| Crystal | Space group | Theory | Lightness (L*) |
|---|---|---|---|
| Mg6CoPd8Rh2 | I4/mmm | ML-r2SCAN | 83 |
| orthorhombic ZrTmGe4 | #38 | ML-r2SCAN | 78 |
| tetragonal CeHf6Mg3As3Pt5 | #123 | ML-r2SCAN | 74 |
| orthorhombic Hg2InSe3 | #71 | ML-r2SCAN+rVV10 | 67 |
| tetragonal Zn2IrPd9 | #123 | ML-r2SCAN | 86 |
| Pb15IrTe24 | P1 | ML-r2SCAN+rVV10 | 75 |
| monoclinic Mo2HfO6 | #4 | ML-r2SCAN | 48 |
| tetragonal Ni4PdMg5 | #123 | ML-r2SCAN | 79 |
| orthorhombic Sc3HfGeNb7 | #25 | ML-r2SCAN | 80 |
| monoclinic RhIrSb4 | #14 | ML-r2SCAN | 77 |
| orthorhombic Au9SnAl12Zr10 | #42 | ML-r2SCAN | 78 |
| hexagonal Ni5Mg | #191 | ML-r2SCAN | 84 |
| orthorhombic Cu4La3 | #63 | ML-r2SCAN | 83 |
| tetragonal MnZr2B2 | #127 | ML-r2SCAN | 75 |
| tetragonal Cr15Mn5Sc4Zr6 | #107 | ML-r2SCAN | 77 |
| trigonal In6NiBa | #162 | ML-r2SCAN | 84 |
| SrRh2GeSi | P4/nmm | ML-r2SCAN | 79 |
| ZrMoNi2 | Amm2 | ML-r2SCAN | 80 |
| HfRh2Ti | P4/mmm | ML-r2SCAN | 74 |
| monoclinic Pt3NiSi4 | #6 | ML-r2SCAN | 72 |
| rhombohedral CaAl6BiP8Pd6 | #160 | ML-r2SCAN | 69 |
| Mg3RhGa3 | C2/m | ML-r2SCAN | 83 |
| monoclinic SnTiHf4 | #12 | ML-r2SCAN | 78 |
| LaCo2Ge2 | I4/mmm | ML-r2SCAN | 71 |